Properties predicted by machine learning for materials that may not exist (not simulated directly).

## Ca2IrCuAl4 in Amm2
ML-DFT-r2SCAN results
plasma energy: 4.27 eV